Surrogate-model predictions

1. film of cubic TlBr(100) on cubic Cs2TeBr6(100): surrogate r²SCAN+rVV10 work of separation 0.2 J/m²